# Values estimated by a neural network for possibly hypothetical materials (not simulated directly)

- Li15MgBi3MoO7 (C2/c), at 300 K: ML-r2SCAN+rVV10 Λ_median of heat-carrying phonons 25.1 nm
- SrNi(SO4)2 (C2/m), at 300 K: ML-r2SCAN+U Λ_median of heat-carrying phonons 3.44 nm
- Ba3Pb2O7 (I4/mmm), at 300 K: ML-r²SCAN Λ_median of heat-carrying phonons 8.5 nm
- YO(NO3) (Pcca), at 300 K: ML-r²SCAN Λ_median of heat-carrying phonons 5.8 nm
- ScSeS (Pnma), at 300 K: ML-r²SCAN Λ_median of heat-carrying phonons 12.3 nm
- Ba2MnCrO6 (I4/mmm), at 300 K: ML-r2SCAN+U Λ_median of heat-carrying phonons 25.1 nm
- HgZn4SeS4 (I-4), at 300 K: ML-r2SCAN+rVV10 Λ_median of heat-carrying phonons 68 nm
- Ca2FeScO5 (Pnma), at 300 K: ML-r2SCAN+U Λ_median of heat-carrying phonons 21.8 nm